Machine-learning estimates, not calculations

{"compound": "Au(100)/InGaZnO₄(112̄0)", "method": "surrogate r2SCAN+rVV10", "remark": "this method failed a lab check: work of separation", "work of separation (WoS) [J m-2]": 1.1}
{"compound": "TaSb₂(201̄)/SrH₂(100)", "method": "surrogate r2SCAN+rVV10", "remark": "this method failed a lab check: work of separation", "work of separation (WoS) [J m-2]": 1.33}
{"compound": "Ta(100)/NiSi₃P₄(100)", "method": "surrogate r2SCAN+rVV10", "remark": "this method failed a lab check: work of separation", "work of separation (WoS) [J m-2]": 4.12}
{"compound": "NiSb(101̄1)/GaTe(201̄)", "method": "surrogate r2SCAN+rVV10", "remark": "this method failed a lab check: work of separation", "work of separation (WoS) [J m-2]": 0.7}